Estimates, from a fitted model

compound | ML-estimated atomic volume Ω [Å^3]
RbMoF₆: 17.62
NaNdPdO₃: 13.84
Cd₀.₉₂Mn₀.₀₈AlCl₄ (space group P1̄, triclinic): 28.1
Ta₃Ir₃O₁₁: 11.24
Li3Ca0.7Sr0.3MnN3: 11.23
Sr₆Ce₂Se₅S₄: 28.2
As5Pd12: 15.22
SrLa3: 41.6
VTa₃O₉: 11.65
CsLaCdS₃: 30.1
Cd2Si (space group Fm-3m): 21.9
Sr5CuH5IN2Cl: 19.25
NaLaH2Mo2O9: 13.38
Cd₃H₄Se₂O₁₁: 11.88
ZrTa₂ZnO₈: 11.50
BaGaCoF₇ (space group C2/c, monoclinic): 13.28